Machine-learning estimates, not calculations

crystal; case; theory; result
m-HfO2; 1NN complex of the Hf_O substitutional defect with one Sn atom in place of a host Hf atom; surrogate HSE06; charge-conserving binding energy for Hf_O(+4) + Sn_Hf(0) → Hf_O–Sn_Hf(+4) 1.22 eV
4H-SiC; first-neighbour pair formed by Au occupying one C site and Ge at a site normally held by Si; ML-predicted HSE06; complex binding energy for total charge 0 0.21 eV